Learned estimates of DFT results for possibly hypothetical materials.

[ML-r²SCAN] Mg6Po2Ge5O20 [P2_1, #4]: centroid of the phonon DOS = 390 cm^-1
[ML-r²SCAN] Mn2Co3Zn [P4/mmm, #123]: spin polarization P of the electric current = 38 %